Approximate values: calculated results with some random noise added.

What does approximate DFT-HSE06 give for the ΔE_seg (bulk Si → interface) of Mg in place of Ge or Si at the interface of Si0.5Ge0.5 on Si(111) (1.95×10¹⁴ per cm²) (remark: the alloy is an ordered stand-in)? -0.51 eV.
The approximate DFT-r2SCAN prediction for the charge-state transition level (-1/-2) referenced to the VBM of the V_Be-V_Be complex in wurtzite beryllium monoxide (remark: v_Be–v_Be can rearrange into a lower defect) is about 1.94 eV.
Going by approximate r²SCAN+rVV10 with HSE06 band edges, the Ec(PtSTe) - Ec(phosphorene) for PtSTe on phosphorene should be -0.20 eV.
Within the approximate DFT-r2SCAN approximation, the E_bind (> 0 is attractive) for In_Ga^{0} + N_i^{+1} ⇌ (In_Ga-N_i)^{+1} for the In_Ga-N_i complex in gallium mononitride takes the value about -0.50 eV.
Density functional theory with approximate HSE06 + spin-orbit coupling puts the Ec(CdSe0.1875Te0.8125) - Ec(Cd0.9375Mg0.0625Te) for Cd0.9375Mg0.0625Te/CdSe0.1875Te0.8125 on CdTe(001) at about -0.31 eV.
We report the approximate r²SCAN+rVV10 unrelaxed work of adhesion for a NiAl(110) contact to 1L-SnSe2 (remark: the sheet didn't stay whole) as 4.05 J/m².
At the approximate r²SCAN+rVV10 with HSE06 band edges level, the Ev(SnS) - Ev(PtSeS) for a vertical PtSeS/SnS heterostructure of monolayers (remark: this method failed a lab check: barrier for holes) is 1.09 eV.
Our approximate HSE06 (Ansatz, unrelaxed, k points: 2) estimate of the energy change on segregation from the bulk for the Ga_Si defect coordinated to 2 Ti and 3 Si at site 3 in plane 1 of Si/a-Ti0.50Si0.50 junction sample 15 is about -1.09 eV.
In the approximate DFT-HSE06 description of the H_i-N_i complex in monoclinic hafnium(IV) oxide (remark: H_i–N_i can rearrange into a lower defect), the charge-state transition level (+3/+2) under the CBM is about 4.23 eV.
According to approximate DFT-HSE06, the segregation energy E_seg from the Si0.5Ge0.5 interior for In in place of Ge or Si at the interface of Si0.5Ge0.5 on Si(001) (1.69×10¹⁴ per cm²) (remark: the alloy is an ordered stand-in) equals about 0.06 eV.
The short answer is that the approximate DFT-r2SCAN binding energy between a solute atom and a vacancy (positive if favourable) for the Cr–vacancy pair moving on the Rh sublattice in elemental rhodium is -0.03 eV.
If approximate DFT-r2SCAN is used for diffusion of interstitial Br in aluminum(III) oxide (R-3c, corundum, q = +1), the resulting three-dimensional migration energy is 1.42 eV.
The Ec(In0.1875Al0.8125As0.1875Sb0.8125) - Ec(InAs) obtained with approximate HSE06 + spin-orbit coupling for an InAs/In0.1875Al0.8125As0.1875Sb0.8125 heterostructure grown on GaSb(001) is 1.25 eV.
As for an Ir(110) contact to 1L-BiOI, the unrelaxed work of adhesion with approximate r²SCAN+rVV10 comes out at 0.68 J/m².
The predicted unrelaxed W_sep for a-HfO2 covered by crystalline Ru3Zr, with 2 O/nm² at the interface (remark: a learned potential made the glass), using approximate DFT-r2SCAN, is 3.7 J/m².
Next is Cu as an interstitial at the interface of In0.5Ga0.5As on InP(001) (1.43×10¹⁴ per cm²), where approximate DFT-r2SCAN puts the segregation energy E_seg from the In0.5Ga0.5As interior at about 0.07 eV.
